Values estimated by a neural network:

[ML-r2SCAN+rVV10] orthorhombic In₆La₂Rh₃Zn₂ (Cmcm, #63): bulk modulus K = 95 GPa
[ML-DFT-r2SCAN] Ba2VLi3O6 (I4mm): bulk modulus K = 76 GPa
[ML-r2SCAN+U] triclinic Ca₂NiO₁₈Se₄V₂ (P1̄, #2): bulk modulus K = 65 GPa
[ML-r2SCAN+rVV10] hexagonal Mg₂ScSe₃ (P6₃/mmc, #194): bulk modulus K = 74 GPa